Estimated by a model fitted to DFT

MnBi(10-10) (P6_3/mmc) on BaSiO3(001) (P2_12_12_1) was studied in ML-estimated r²SCAN+rVV10 (remark: this method failed a lab check: work of separation), where its work of separation equals 0.35 J/m².
TiSi2(010) (Fddd) on Ta2C(0001) (P-3m1) was studied in ML-estimated r²SCAN+rVV10, where its work of separation equals 4.41 J/m².
Within ML-estimated r²SCAN+rVV10, Fm-3m Ir(110) on P-4m2 HgCdTe2(100) [zincblende (110)] (remark: this method failed a lab check: work of separation) is found to have a work of separation of 2.35 J/m².
Within ML-estimated r²SCAN+rVV10, Sr3Sn2O7(100) (Cmcm) on PbS(100) (Fm-3m) is found to have a work of separation of 1.18 J/m².
Within ML-estimated r²SCAN+rVV10, Pnma MoGe2(100) on P63/mmc Os(10-10) is found to have a work of separation of 4.09 J/m².
Ir2P(110) (Fm-3m) on GaAs(100) (F-43m) was studied in ML-estimated r²SCAN+rVV10 (remark: this method failed a lab check: work of separation), where its work of separation equals 2.8 J/m².
Within ML-estimated r²SCAN+rVV10, Fm-3m CoSi2(111) on Pna21 MgSiN2(100) (remark: this method failed a lab check: work of separation) is found to have a work of separation of 1.97 J/m².
SrGa4(103) (I4/mmm) on BaZrO3(100) (Pm-3m) was studied in ML-estimated r²SCAN+rVV10 (remark: this method failed a lab check: work of separation), where its work of separation equals 1.1 J/m².
SrS2(001) (I4/mcm) on In4Te3(010) (Pnnm) was studied in ML-estimated r²SCAN+rVV10, where its work of separation equals 0.58 J/m².
Within ML-estimated r²SCAN+rVV10, V3B4(001) (Immm) on Au(110) (Fm-3m) is found to have a work of separation of 3.83 J/m².
Ti(0001) on YAlO3(001) (orthorhombic perovskite structure) was studied in ML-estimated r²SCAN+rVV10 (remark: this method failed a lab check: a work of adhesion's change between two substrates), where its work of separation equals 2.55 J/m².
Within ML-estimated r²SCAN+rVV10, VN(100) (Fm-3m) on Cu2ZnGeS4(001) (I-42m) (remark: this method failed a lab check: work of separation) is found to have a work of separation of 0.81 J/m².